Properties predicted by machine learning (not first-principles results).

[ML-r²SCAN] largely disordered Sr3Al on amorphous ZrO2 (remark: a learned potential made the glass): unrelaxed interfacial separation energy per unit area = 3.45 J/m²